- PdCoO2(0001) on PdTe(10-10): ML-r²SCAN+rVV10 (remark: this method failed a lab check) work of separation per unit area 2.97 J/m2
- SiO2/HfO2 (amorphous, oxide dipole layer with Zr/P = 75/25): ML-DFT-r2SCAN (remark: a learned potential made the glass; this method failed a lab check; the HfO2 is largely crystalline) ΔVt -0.179 V
- Li4Ca2MgSi2N6 (C2/m), Y on Ca's site, in the growth that favours it most: ML-r²SCAN with HSE06 band edges (remark: further charges may be stable) energy of defect formation with the Fermi level at the gap centre 0.35 eV
- MoP14O24 (P1): ML-DFT-r2SCAN effective mass of electrons 16.8 m_e
- In2PdPtAu (Cmmm): ML-DFT-r2SCAN E_form -0.44 eV/atom
- Hf6Nb4Al5O15 (P-42m): ML-DFT-r2SCAN estimated energy gap 0.00 eV
- Zr4Mo10Au7Se14 (P-6): ML-r²SCAN+rVV10 E_form -0.63 eV/atom
- Sc4Zn4Ni2AsO15 (P2/m): ML-r²SCAN+U estimated energy gap 0.33 eV